Predictions of a model fitted to DFT for real and hypothetical materials (not calculations).

We ran ML-r²SCAN on ZrPN3 (Amm2) and found that its hole mass is 1.03 m_e.